Task: estimate the ML-r2SCAN+rVV10 on a learned potential's paths result for Sr migration by the vacancy mechanism in Sr5Sn2As6 (Pbam) (charge: 2, path: the easiest).
Answer: barrier height for migration 0.67 eV

Q: What does ML-HSE06 on a learned potential's paths give for Au migration by the vacancy mechanism in Au3AsS4 (Pmn21) (charge: 1, path: the easiest)?
A: The barrier height for migration is 0.50 eV.

Task: estimate the ML-r2SCAN on a learned potential's paths result for U migration by the interstitial mechanism in BaBeUN3 (P21/m) (charge: 3, path: the easiest).
Answer: barrier height for migration 1.69 eV

Q: What does ML-HSE06 on a learned potential's paths give for barium diffusion via vacancies in Ba$_{2}$SiP$_{4}$ (No. 122) (ion charge: 2, path: the easiest)?
A: The barrier height for migration is 1.03 eV.

Task: estimate the ML-r2SCAN on a learned potential's paths result for samarium diffusion via vacancies in SmMnB$_{4}$ (No. 55) (path: the easiest).
Answer: barrier height for migration 3.34 eV

Task: estimate the ML-HSE06 on a learned potential's paths result for oxygen diffusion via vacancies in SrTi$_{2}$NiO$_{6}$ (No. 161) (ion charge: -2, path: the easiest).
Answer: barrier height for migration 0.59 eV

Task: estimate the ML-r2SCAN on a learned potential's paths result for indium diffusion via vacancies in InY$_{3}$N$_{4}$ (No. 8) (ion charge: 3, path: the easiest).
Answer: barrier height for migration 1.62 eV

Q: What does ML-r2SCAN+U on a learned potential's paths give for O migration by the vacancy mechanism in CoCrO3 (R-3) (charge: -2, path: the easiest)?
A: The barrier height for migration is 1.74 eV.

Task: estimate the ML-r2SCAN on a learned potential's paths result for silicon diffusion via vacancies in La$_{2}$ScSi$_{2}$ (No. 71) (path: the easiest).
Answer: barrier height for migration 1.58 eV

Q: What does ML-HSE06 on a learned potential's paths give for interstitial silver ($\mathrm{Ag_{i}}$) diffusion in Y$_{2}$Ag$_{3}$BiS$_{6}$ (No. 12) (ion charge: 1, path: the easiest)?
A: The barrier height for migration is 0.24 eV.

Task: estimate the ML-r2SCAN on a learned potential's paths result for nickel diffusion via vacancies in In$_{6}$Ni$_{25}$Ge$_{9}$ (No. 2) (path: the easiest).
Answer: barrier height for migration 1.11 eV

Task: estimate the ML-r2SCAN on a learned potential's paths result for iron diffusion via vacancies in Zr$_{3}$Fe$_{3}$N (No. 11) (path: the easiest).
Answer: barrier height for migration 1.30 eV

Q: What does ML-r2SCAN on a learned potential's paths give for oxygen diffusion via vacancies in C$_{6}$H$_{8}$Li$_{2}$O$_{4}$ (No. 2) (ion charge: -2, path: the easiest)?
A: The barrier height for migration is 1.01 eV.

Task: estimate the ML-r2SCAN+rVV10 on a learned potential's paths result for Se migration by the vacancy mechanism in AuSn3Se4 (I4/mmm) (path: the easiest).
Answer: barrier height for migration 0.74 eV

Q: What does ML-r2SCAN on a learned potential's paths give for Cu migration by the vacancy mechanism in Cu2HgSbS4 (P-1) (charge: 1, path: the easiest)?
A: The barrier height for migration is 0.84 eV.

Task: estimate the ML-HSE06 on a learned potential's paths result for molybdenum diffusion via vacancies in rocksaline MgMoN$_{2}$ (ion charge: 3, path: the easiest).
Answer: barrier height for migration 3.35 eV

Q: What does ML-r2SCAN+rVV10 on a learned potential's paths give for Te migration by the vacancy mechanism in Cu6TaNbTe8 (P-4m2) (charge: -2, path: the easiest)?
A: The barrier height for migration is 1.57 eV.

Task: estimate the ML-HSE06 on a learned potential's paths result for oxygen diffusion via vacancies in Sc$_{3}$TiO$_{8}$ (No. 164) (ion charge: -2, path: the easiest).
Answer: barrier height for migration 0.85 eV

Q: What does ML-HSE06 on a learned potential's paths give for Sr migration by the interstitial mechanism in Sr2MnO4 (I41/acd) (charge: 2, path: the easiest)?
A: The barrier height for migration is 0.95 eV.

Task: estimate the ML-HSE06 on a learned potential's paths result for interstitial chromium ($\mathrm{Cr_{i}}$) diffusion in Cr$_{16}$O$_{23}$ (No. 5) (ion charge: 1, path: the easiest).
Answer: barrier height for migration 2.08 eV

Task: estimate the ML-r2SCAN on a learned potential's paths result for palladium diffusion via vacancies in Fe$_{2}$PdSn (No. 216) (path: the easiest).
Answer: barrier height for migration 0.99 eV

Q: What does ML-r2SCAN on a learned potential's paths give for zirconium diffusion via vacancies in Zr$_{2}$Au (No. 139) (path: the easiest)?
A: The barrier height for migration is 0.71 eV.

Task: estimate the ML-HSE06 on a learned potential's paths result for Ca migration by the interstitial mechanism in CaZn5Ni5Bi2O19 (C2) (charge: 2, path: the easiest).
Answer: barrier height for migration 0.84 eV

Task: estimate the ML-r2SCAN on a learned potential's paths result for oxygen diffusion via vacancies in Cu$_{8}$Ga$_{7}$RuO$_{16}$ (No. 1) (ion charge: -2, path: the easiest).
Answer: barrier height for migration 0.92 eV